Rough figures, taken from calculations and perturbed at random

[approximate HSE06] wurtzite GaN, Ge at a site normally held by Ga next to substitutional O on the N site: binding energy with pair and constituents neutral = 0.24 eV